A fitted model's guesses for possibly hypothetical materials (not first-principles results).

formula	space group	case	functional	remark	result
tetragonal Sn₂NbMg₁₅Ca₂	P4mm	-	ML-r2SCAN	-	plasma frequency ω_p 3.31 eV
CoSn(0001)/LiBr(100)	-	-	ML-r2SCAN+rVV10	this method failed a lab check	interfacial work of separation 0.44 J m-2
Rb2CeTe3S12	R-3m	(01-12) surface	an ML model of the study of adsorption in HSE06 (starting from r2SCAN's structures)	-	OH adsorption energy (HSE06) 0.84 eV
monoclinic In₂GeSe₄	C2/c	-	ML-HSE06	-	predicted band gap 0.82 eV
Ti2Cu3 on α-Ga2O3(0001)	-	-	ML-r2SCAN	-	interface energy -3.32 J m-2
orthorhombic VAlFe₂O₆	Pna2₁	-	ML-HSE06	-	predicted band gap 2.02 eV
film of SrTiO₃(100) on PdSe(001) [P4₂/m], coincidence cell 3	-	-	ML-r2SCAN+rVV10 with HSE06 band edges	-	band offset VBM(SrTiO₃) − VBM(PdSe) -1.54 eV
Ba2Pt3O8	R-3m	-	ML-HSE06	-	high-frequency dielectric constant 4.75